Estimates for ideal, clean interfaces

With ML-r2SCAN+rVV10, we obtain for Au(001) on Nb-ended NbB2(0001) (aluminium diboride structure) (remark: this method has passed no lab check, and failed one on pairs that react) a work of separation of 4.3 J/m².